Read every value below as a machine-learned estimate of what the stated method would give, not as a calculation or measurement. Some random noise has been added.

If ML-r2SCAN is used for a layer of Au(111) on a substrate of Nb-ended aluminium diboride-type NbB2(0001) with 1.4e15 S atoms per square centimetre sandwiched between them (remark: not checked against measurements), the resulting relaxed adhesion energy (work per area to split the interface, minimized over which surface keeps the impurity) is 0.5 J/m².
With the ML-r2SCAN+rVV10 functional, the relaxed work of adhesion for Co(0001)/tetragonal zirconia-type HfO2(001) with 3.1 atoms/nm² of Cl between film and substrate (remark: this method failed a lab check: a work of adhesion's change between two substrates) works out to 0.38 J/m2.
As for Cu(111) on TiSi-ended Ti5Si3(0001) (Mn5Si3 structure) with C at a dose of 8.4e14 cm^-2 where the two meet (remark: this method has passed no lab check, and failed one on pairs that react), the film-substrate work of separation (including relaxation, with the impurity remaining on the surface where it is more stable) with ML-r2SCAN+rVV10 comes out at 2.4 J/m2.
For Rh(001) on HfO2(100) (polar orthorhombic hafnia structure) with C at a dose of 7.9e14 cm^-2 trapped beneath the film (remark: not checked against measurements), we find the ML-r2SCAN relaxed adhesion energy (work per area to split the interface, minimized over which surface keeps the impurity) to be 0.3 J/m2.
Density functional theory with ML-r2SCAN+rVV10 puts the relaxed adhesion energy (work per area to split the interface, minimized over which surface keeps the impurity) for the Al3Sc(111)-on-CrB-type NbB(010) interface carrying O at a dose of 3.2e14 cm^-2 (remark: this method has passed no lab check, and failed one on pairs that react) at 3.1 J/m².
ML-r2SCAN predicts the relaxed separation energy per unit area for the In(101)/TiO2-ended SrTiO3(001) (cubic perovskite structure) stack with 4.0 N atoms per square nanometre between the layers (remark: not checked against measurements) to be about 0.8 J/m².
ML-r2SCAN+rVV10 | Au(111) on NbC(110) (rock salt structure) with N at a coverage of 3/4 ML trapped beneath the film (remark: this method has passed no lab check, and failed one on pairs that react) | relaxed work of separation (impurity left on the energetically preferred surface) | 0.4 J/m2
The entry for the Ag(001)/Al-ended 211 MAX-type Ti2AlN(0001) boundary decorated with 2.2e14 Cl atoms per square centimetre (remark: not checked against measurements) records the ML-r2SCAN relaxed work of adhesion as 1.02 J/m2.
In ML-r2SCAN+rVV10, the work of separation (relaxed separated slabs minus the joined interface, per unit area, with the impurity on its preferred side) associated with the Ag(111)/scheelite-type CaMoO4(112) junction incorporating C impurities at 8.1e14 cm⁻² (remark: this method failed a lab check: a work of adhesion's change between two substrates) is 0.6 J/m2.
With the ML-r2SCAN+rVV10 functional, the relaxed film-substrate work of separation for an interface holding Cl at a coverage of 0.29 ML between NiAl(110) and HfSi2(101) (C49 structure) (remark: this method has passed no lab check, and failed one on pairs that react) works out to 1.0 J/m2.
When the CuAu(101)/rock salt-type TaC(001) junction incorporating 3.8 atoms/nm² of S (remark: this method has passed no lab check, and failed one on pairs that react) is treated with ML-r2SCAN+rVV10, the relaxed adhesion energy (work per area to split the interface, minimized over which surface keeps the impurity) is 1.0 J/m2.
